Estimates from a network trained on simulations for possibly hypothetical materials (not first-principles results):

crystal & space group & method & VB spin splitting [meV] \\
\hline
strontium silver scandium fluoride (SrAgScF6) & P42nm, no. 102 & ML-r2SCAN+SOC & 1.41 \\